Approximate values from a learned model (not simulated directly).

[ML-DD-RSH-CAM] bismuth indium sulfide (BiInS3) [P21/m], S(In) center (remark: further charges may be stable): donor level (+1/0) above Ev = 0.98 eV